MgSc2C2 (P-3m1), Sc(Mg) defect
functional: ML-HSE
remark: further charges may be stable
transition level ε(+/0) measured from the VBM: 1.2 eV

GaSe (P-6m2), Br(Se) defect
functional: ML-r2SCAN+rVV10 with HSE06 band edges
remark: further charges may be stable
transition level ε(+/0) measured from the VBM: 1.2 eV

YAl3N4 (Cm), N(Al) defect
functional: ML-r2SCAN with HSE06 band edges
remark: further charges may be stable
transition level ε(+/0) measured from the VBM: 1.4 eV

antifluorite Mg2Si, S(Si) defect
functional: ML-DD-RSH-CAM
remark: further charges may be stable
transition level ε(+/0) measured from the VBM: 0.6 eV